Estimates, from a fitted model

compound | ML-estimated highest Raman-active frequency [cm⁻¹]
P₂Sn₃S₈ (No. 164): 584
K₂LiIn₀.₉₈Ce₀.₀₂F₆: 537
NdTeBr: 173
SnGeSe2: 216
In0.84Ga0.16As: 241
La2.6Ca0.4Te4: 172
RbCu7C8: 1540
KSCP: 1569
LiAgN₂: 1353
Y2Hf3Nb2O14: 836
Cd₃In₄Si₃Sb₃As₇: 381
LiCeF4: 479
MgNi2O6W: 818
GaAs₀.₅₆P₀.₄₄ (No. 216): 363
Cr₃GaO: 521
MnSeO2: 690